Estimated by a model fitted to DFT

trititanium aluminide (20-21) (P6<sub>3</sub>/mmc) grown on Ta<sub>3</sub>AlC<sub>2</sub>(0001) (P6<sub>3</sub>/mmc) by surrogate r2SCAN+rVV10 -> W<sub>sep</sub> 5 J/m2
niobium phosphide (001) (I4<sub>1</sub>md) grown on silica(01-11) (P3<sub>2</sub>21) by surrogate r2SCAN+rVV10 (remark: this method failed a lab check: work of separation) -> W<sub>sep</sub> 3 J/m2
CuAl(001) (C2/m) grown on strontium zirconate (100) (Pm-3m) by surrogate r2SCAN+rVV10 (remark: this method failed a lab check: work of separation) -> W<sub>sep</sub> 1.8 J/m2
divanadium carbide (010) (Pbcn) grown on magnesium bromide (0001) (P-3m1) by surrogate r2SCAN+rVV10 (remark: this method failed a lab check: work of separation) -> W<sub>sep</sub> 0.6 J/m2
Ta<sub>4</sub>AlC<sub>3</sub>(0001) (P6<sub>3</sub>/mmc) grown on barium oxide (100) (Fm-3m) by surrogate r2SCAN+rVV10 (remark: this method failed a lab check: work of separation) -> W<sub>sep</sub> 1.1 J/m2
NbRu(101) (P4/mmm) grown on silver subfluoride (01-11) (P-3m1) by surrogate r2SCAN+rVV10 -> W<sub>sep</sub> 2.8 J/m2
dimolybdenum nitride (101) (I4<sub>1</sub>/amd) grown on hafnium(10-10) (P6<sub>3</sub>/mmc) by surrogate r2SCAN+rVV10 -> W<sub>sep</sub> 4.8 J/m2
aluminum diboride (10-11) (P6/mmm) grown on zirconium disilicide (010) (Cmcm) by surrogate r2SCAN+rVV10 -> W<sub>sep</sub> 2.8 J/m2